Estimates only: a machine-learned model predicted what each named method would give, and no value below is a calculation or measurement. Some random noise has been added.

For the complex formed by silicon replacing oxygen and a tantalum interstitial (Si_O–Ta_i) in cubic diindium trioxide, we find the surrogate HSE06 binding energy of the complex (neutral pair from neutral constituents, positive = bound) to be 2.02 eV.
What does surrogate HSE06 give for the binding energy of the complex (neutral defects, positive means attraction) of a Bi–Pd defect pair (Bi_Ga–Pd_i) in beta-gallium sesquioxide? 0.9 eV.
Note that the surrogate HSE06 E_bind for neutral pair from neutral constituents (isolated defects minus complex) for the Cr_i-H_i complex in 2H-tungsten(IV) selenide is 0.92 eV.
This section concerns a defect pair of selenium substituting for oxygen and zirconium in an interstitial position in alpha-quartz SiO₂, whose binding energy (positive if they attract) (between neutral defects) in surrogate HSE06 is 0.34 eV.
For a system consisting of interstitial N next to interstitial Ru in zinc-blende ZnS (F-43m), the surrogate HSE06 complex binding energy (energy cost of separating the pair) for neutral defects is 4.0 eV.
For the 1NN complex of Be at a site normally held by W with a single Ta adatom in 1L-WSe₂ (remark: all defects neutral), the pair binding energy at the surrogate HSE06 level of theory is about 3.70 eV.
Checked the surrogate HSE06 neutral binding energy (referenced to the two isolated neutral defects, positive if pairing is favoured) for an adsorbed F atom in the first coordination shell of the Se-on-S substitution in 1L-MoS₂ and got 0.9 eV.
The entry for a vacancy of Y next to Bi on O's site in cubic Y2O3 (Ia-3) records the surrogate HSE06 binding energy (positive if they attract) (between neutral defects) as 7.5 eV.
The surrogate HSE06 value of the complex binding energy for neutral pair from neutral constituents (> 0 is attractive) for a nearest-neighbor N_O–Bi_O pair in rutile germania (No. 136) is about 1.8 eV.
We consider the Sb-on-S substitution and the Ba-on-Mo substitution side by side in 1L-MoS₂, for which the surrogate HSE06 defect-pair binding energy (all species neutral, positive for attraction) is 0.3 eV.
